Estimated by a model fitted to DFT

- Zr3O(0001)/YGa2(0001) stack: ML-estimated r²SCAN+rVV10 work of separation 3.3 J/m²
- vanadium pentoxide (001)/tellurium dioxide (101) stack: ML-estimated r²SCAN+rVV10 work of separation 0.2 J/m²